Learned estimates of DFT results (not calculations)

compound	space group	functional	remark	predicted band gap [eV]
Ba2Ga2O5	Pbam	ML-HSEsol	-	3.38
BiDy₃Rb₄S₈	P6₃/mmc	ML-DFT-HSE06	4f levels left out	3.09
LaHSe	P63/mmc	ML-GW (G0W0@r2SCAN)	-	3.43
CrGaO₃	P3₁	ML-DFT-HSE06	-	4.56